Surrogate-model predictions

We ran ML-HSE06 hybrid DFT on the Lu–N complex (Lu_Hf–N_O) in ferroelectric orthorhombic HfO2 (remark: shallow levels aren't counted) and found that its acceptor ionization energy (-/0) is 2.15 eV.

We ran ML-predicted HSE06 hybrid DFT on the F–Zn complex (F_O–Zn_Zr) in monoclinic HfO4Zr [No. 7] (ordered arrangement of the alloy atoms) (remark: shallow levels aren't counted) and found that its trap level E_t − E_v (3-/-) is 5.25 eV.

When the Cl–N complex (Cl_Si–N_i) in 4H-CSi is calculated with ML-estimated HSE06 hybrid DFT (remark: shallow levels aren't counted), the acceptor ionization energy (-/0) is 2.52 eV.